Neural-network predictions for possibly hypothetical materials (not simulated directly):

compound & symmetry & theory & result \\
\hline
Ga$_2$K$_3$Li$_9$Mg$_2$O$_{17}$Sn$_3$ & No. 102 & ML-r2SCAN meta-GGA & hole effective mass m$_h$* 2.50 m_e \\
La3PS6 & Cmc21 & ML-r2SCAN+rVV10 & hole effective mass m$_h$* 1.99 m_e \\
CaMoO$_5$Sr & No. 14 & ML-r2SCAN+U & hole effective mass m$_h$* 6.9 m_e \\
Sb$_2$O$_5$ (antimony pentoxide) & No. 51 & ML-r2SCAN meta-GGA & hole effective mass m$_h$* 2.87 m_e \\
K3S8ScSm2Sn & P-1 & ML-r2SCAN meta-GGA & hole effective mass m$_h$* 1.46 m_e \\
Cl$_{12}$Cs$_3$Mn$_2$Na$_2$Rb$_3$ & No. 167 & ML-r2SCAN+U+rVV10 & hole effective mass m$_h$* 13.8 m_e \\
Cu$_2$Mn$_3$Te$_4$ & No. 60 & ML-HSE06 with spin-orbit coupling where it matters, averaged at 300 K, over all directions & ⟨m$_h$*⟩ (HSE06) 0.54 m_e \\
Na$_2$O$_3$Pd & No. 12 & ML-r2SCAN meta-GGA & hole effective mass m$_h$* 3.6 m_e \\
Mg2GaVN4 & Pmn21 & ML-r2SCAN, without spin-orbit coupling, averaged at 300 K, over all directions & average effective mass of holes 1.86 m_e \\
Li6Ga5N7 & C222 & ML-r2SCAN meta-GGA & hole effective mass m$_h$* 1.20 m_e \\
AsB$_4$P$_3$ & No. 121 & ML-HSE06 with spin-orbit coupling where it matters, averaged at 300 K, over all directions & ⟨m$_h$*⟩ (HSE06) 0.35 m_e \\
AuCsMgSe$_2$ & No. 67 & ML-r2SCAN+rVV10 & hole effective mass m$_h$* 0.73 m_e \\
Ba$_7$NaO$_{25}$P$_7$ & No. 2 & ML-r2SCAN+rVV10 & hole effective mass m$_h$* 20.0 m_e \\
As$_{22}$H$_{12}$S$_2$ & No. 1 & ML-r2SCAN+rVV10 & hole effective mass m$_h$* 1.67 m_e \\
AlCu$_6$O$_{22}$Ta$_7$ & No. 148 & ML-r2SCAN+U & hole effective mass m$_h$* 7.7 m_e \\
Na$_5$NbO$_5$ & No. 12 & ML-r2SCAN meta-GGA & hole effective mass m$_h$* 5.4 m_e \\
Br$_7$KMg$_2$Rb$_2$ & No. 139 & ML-r2SCAN+rVV10 & hole effective mass m$_h$* 2.81 m_e \\
Fe$_7$O$_{18}$V$_5$ & No. 1 & ML-r2SCAN+U & hole effective mass m$_h$* 15.4 m_e \\
Cs4TlIBr6 & P-3 & ML-r2SCAN+rVV10 & hole effective mass m$_h$* 7.0 m_e \\
As$_2$Ba$_4$BeH$_4$ & No. 14 & ML-r2SCAN meta-GGA & hole effective mass m$_h$* 1.12 m_e \\
KNO$_3$ (potassium nitrate) & No. 144 & ML-r2SCAN meta-GGA & hole effective mass m$_h$* 15.5 m_e \\
Al$_6$Ca$_4$O$_{16}$W & No. 12 & ML-r2SCAN meta-GGA & hole effective mass m$_h$* 4.0 m_e \\
B$_2$MnO$_4$ & No. 14 & ML-r2SCAN+U & hole effective mass m$_h$* 10.5 m_e \\
Ba3SiS5 & I4/mcm & ML-r2SCAN+rVV10 & hole effective mass m$_h$* 0.93 m_e \\
RaS$_4$TlV & No. 11 & ML-r2SCAN+rVV10 & hole effective mass m$_h$* 1.32 m_e \\
C$_4$H$_{13}$Cl$_2$N$_5$O$_2$ & No. 15 & ML-r2SCAN+rVV10 & hole effective mass m$_h$* 8.5 m_e \\
BiCd$_2$S$_5$Sm & No. 225 & ML-r2SCAN meta-GGA & hole effective mass m$_h$* 0.72 m_e \\
Cl$_2$RbTl & No. 166 & ML-r2SCAN+rVV10 & hole effective mass m$_h$* 2.52 m_e \\
C$_{15}$H$_{12}$N$_4$S & No. 2 & ML-r2SCAN meta-GGA & hole effective mass m$_h$* 8.5 m_e \\
Ac$_3$AlO$_6$ & No. 36 & ML-r2SCAN meta-GGA & hole effective mass m$_h$* 3.3 m_e \\
CrMn$_2$Na$_2$O$_6$ & No. 5 & ML-r2SCAN+U & hole effective mass m$_h$* 6.4 m_e \\
AlS$_2$SbZn$_2$ & No. 36 & ML-r2SCAN meta-GGA & hole effective mass m$_h$* 0.64 m_e \\